Within ML-DFT-r2SCAN, a neutral C vacancy in TiVC2 (space group R-3m) is found to have a change in net magnetic moment per vacancy of 0.00 μB.
A V_S^{0} center in sodium tantalum sulfide NaTa4S8 (space group #8) was studied in ML-DFT-r2SCAN, where its change in net magnetic moment per vacancy equals 0.01 μB.
Within ML-DFT-r2SCAN, a neutral N vacancy in Mg2Ti5N7 (space group C2/m) is found to have a change in net magnetic moment per vacancy of 0.00 μB.
A V_S^{0} center in Ca11As4S5 (space group #5) was studied in ML-DFT-r2SCAN, where its change in net magnetic moment per vacancy equals 0.00 μB.
A V_Ca^{0} center in Ca2SbN3 (space group #36) was studied in ML-DFT-r2SCAN, where its change in net magnetic moment per vacancy equals 0.91 μB.
A V_N^{0} center in Ti3AlN2 MAX phase was studied in ML-DFT-PBEsol, where its change in net magnetic moment per vacancy equals 0.00 μB.
A neutral Se vacancy in CsY2Ge4Se (space group I4/mcm) was studied in ML-r²SCAN+rVV10, where its change in net magnetic moment per vacancy equals 0.00 μB.
Within ML-DFT-r2SCAN, a V_O^{0} center in hafnium chromium tungsten oxide Hf2Cr6WO9 (space group #160) is found to have a change in net magnetic moment per vacancy of 0.00 μB.
A V_N^{0} center in lanthanum yttrium tin nitride La2Y7SnN6 (space group #70) was studied in ML-r²SCAN+rVV10, where its change in net magnetic moment per vacancy equals 0.00 μB.
Within ML-DFT-r2SCAN, a V_Re^{0} center in W4Re5Pt3 intermetallic (space group #148) is found to have a change in net magnetic moment per vacancy of 0.00 μB.
Within ML-DFT-r2SCAN, a V_N^{0} center in lithium zinc hafnium nitride Li2ZnHf2N4 (space group #194) is found to have a change in net magnetic moment per vacancy of 0.00 μB.
Within ML-DFT-r2SCAN, a V_O^{0} center in Zn2Fe2OTe3 (space group #115) is found to have a change in net magnetic moment per vacancy of 0.01 μB.
A V_F^{0} center in LiAg(BF4)2 (space group #164) was studied in ML-r²SCAN+rVV10, where its change in net magnetic moment per vacancy equals 0.99 μB.
A V_Te^{0} center in strontium mercury telluride Sr2HgTe2 (space group #129) was studied in ML-r²SCAN+rVV10, where its change in net magnetic moment per vacancy equals 0.00 μB.
A V_N^{0} center in strontium tin nitride Sr3SnN (space group #127) was studied in ML-DFT-r2SCAN, where its change in net magnetic moment per vacancy equals 0.00 μB.
A V_O^{0} center in AgMg2BO4 (space group #166) was studied in ML-DFT-HSE06, where its change in net magnetic moment per vacancy equals 0.00 μB.
Within ML-DFT-r2SCAN, a V_Ni^{0} center in nickel aluminum silicide Ni6AlSi (space group #123) is found to have a change in net magnetic moment per vacancy of -0.38 μB.
Within ML-DFT-r2SCAN, a neutral N vacancy in Ac4Hf5Se4N8 (space group C2/c) is found to have a change in net magnetic moment per vacancy of 0.00 μB.
A V_Tb^{0} center in terbium calcium gold arsenide TbCa2Au2As4 (space group #12) was studied in ML-DFT-r2SCAN (remark: 4f moments left out), where its change in net magnetic moment per vacancy equals 0.00 μB.
A V_Te^{0} center in sodium tin telluride Na2SnTe3 (space group #9) was studied in ML-r²SCAN+rVV10, where its change in net magnetic moment per vacancy equals 0.00 μB.
A neutral Te vacancy in Na3Sr2AlAs2Te2 (space group Ibam) was studied in ML-r²SCAN+rVV10, where its change in net magnetic moment per vacancy equals 0.00 μB.
A V_Se^{0} center in potassium ruthenium selenide K2Ru3Se4 (space group #221) was studied in ML-DFT-r2SCAN, where its change in net magnetic moment per vacancy equals 0.00 μB.
Within ML-DFT-r2SCAN, a V_Ba^{0} center in Ba2Ru3Al2 intermetallic (space group #63) is found to have a change in net magnetic moment per vacancy of 0.01 μB.
A neutral N vacancy in Mg2HfRe3N6 (space group P63/mcm) was studied in ML-DFT-r2SCAN, where its change in net magnetic moment per vacancy equals 0.00 μB.
A neutral Ni vacancy in FePd4Ni8 (space group I4/m) was studied in ML-DFT-r2SCAN, where its change in net magnetic moment per vacancy equals -0.76 μB.
Within ML-DFT-r2SCAN, a V_Te^{0} center in AuGe3Te4 (space group #44) is found to have a change in net magnetic moment per vacancy of 0.00 μB.
A V_N^{0} center in lanthanum ruthenium copper nitride La2RuCuN (space group #123) was studied in ML-DFT-r2SCAN, where its change in net magnetic moment per vacancy equals 0.00 μB.
Within ML-DFT-r2SCAN, a neutral O vacancy in Ca3Sn4Sb3Te4O24 (space group P-6m2) is found to have a change in net magnetic moment per vacancy of 0.00 μB.
A neutral As vacancy in MnZnAs2 (space group P4/mmm) was studied in ML-DFT-r2SCAN, where its change in net magnetic moment per vacancy equals 0.13 μB.
Within ML-r²SCAN+rVV10, a V_Te^{0} center in beryllium bismuth telluride Be3Bi2Te6 (space group #63) is found to have a change in net magnetic moment per vacancy of 0.00 μB.
A V_O^{0} center in CuNiTeMoO8 (space group #61) was studied in ML-DFT-r2SCAN, where its change in net magnetic moment per vacancy equals 0.01 μB.
Within ML-DFT-r2SCAN, a V_Ni^{0} center in Cu3Au-type Ni3In is found to have a change in net magnetic moment per vacancy of -0.51 μB.